Estimates only: a machine-learned model predicted what each named method would give, and no value below is a calculation or measurement. Some random noise has been added.

[ML-r2SCAN] The dopant segregation energy (positive if the dopant prefers the semiconductor interior to every interface site) for one Li atom in an interstitial position sitting between the amorphous Lu0.8Ti0.2O1.6 film and the Si(001) surface (remark: an idealized interface; a learned potential made the glass) is -1.75 eV.
Evaluating the interface segregation energy (lowest-energy interface site minus semiconductor bulk site) for Mg on the Si sublattice in the interfacial region of TiNi2Ga/Si(001) (remark: an idealized interface) with ML-r2SCAN gives -2.1 eV.
The ML-r2SCAN interfacial segregation energy for an interstitial Pt atom at the interface between CaGe and Si(001) (remark: an idealized interface) is about -1.97 eV.
For the B_Si substitutional defect at an interface site in the RhSi (FeSi type)/SiGe(110) stack (remark: an idealized interface), the segregation energy (best interface site versus semiconductor bulk, negative values favour pile-up) expected from ML-r2SCAN is -0.5 eV.
In this work, the segregation energy (energy change on moving the dopant from inside the semiconductor to its most stable interface site) for C at a site normally held by Si located at the Si(111)/Er boundary (remark: an idealized interface) at the ML-r2SCAN level is about -1.0 eV.
Q: What is the ML-r2SCAN bulk-to-interface transfer energy (dopant energy at the best interface site minus that in the semiconductor) for a single Be atom replacing Ge at the interface between TiCu2Al and Ge(111) (remark: an idealized interface)? A: about -1.2 eV.
The entry for Zn at an interstitial site placed at the ZrSi2 (C49)-on-Ge(111) interface (remark: an idealized interface) records the ML-r2SCAN segregation energy per dopant atom as about -2.5 eV.
ML-r2SCAN puts the dopant segregation energy (positive if the dopant prefers the semiconductor interior to every interface site) for one Sb atom in place of a host Si atom placed at the ZrW2 (relaxed from COD 1540828)-on-Si(111) interface (remark: an idealized interface) at about -0.45 eV.
For an extra Hf atom between lattice sites placed at the CuAl2-on-Si(001) interface (remark: an idealized interface), the segregation energy per atom (most stable interface position minus a position inside the semiconductor) at the ML-r2SCAN level of theory is -2.93 eV.
Within the ML-r2SCAN approximation, the dopant segregation energy for an extra Ti atom between lattice sites at the interface that Si(001) forms with Cr3Ga (relaxed from COD 1524415) (remark: an idealized interface) takes the value -2.5 eV.
For reference, the ML-r2SCAN segregation energy per atom (most stable interface position minus a position inside the semiconductor) for the Y5Ge3/Ge(111) interface with interstitial Ta (remark: an idealized interface) is about -3.5 eV.
The ML-r2SCAN data give the dopant segregation energy (best interface site relative to the semiconductor interior, negative if the interface is preferred) for an extra Ta atom between lattice sites at the Zr2Si/Si(111) interface (remark: an idealized interface) as -2.2 eV.
The predicted energy of segregation (dopant at the optimal interface site minus dopant in the semiconductor) for W at an interstitial site at the plane of contact between amorphous Zr0.9Al0.1O1.95 and Si(001) (remark: an idealized interface; a learned potential made the glass), using ML-r2SCAN, is about 0.1 eV.
Estimated best-site segregation energy for interstitial F at an interface site in the Li/SiGe(001) stack (remark: an idealized interface) (ML-r2SCAN): -0.5 eV.
Density functional theory with ML-r2SCAN puts the segregation energy (best interface site versus semiconductor bulk, negative values favour pile-up) for the Cr interstitial at the buried interface of ScNiSi-covered Si(001) (remark: an idealized interface) at -1.5 eV.
Density functional theory with ML-r2SCAN puts the segregation energy (minimum dopant energy over interface sites minus its energy within the semiconductor) for an extra Al atom between lattice sites at the interface of Y3Si5 on SiGe(110) (remark: an idealized interface) at -2.63 eV.
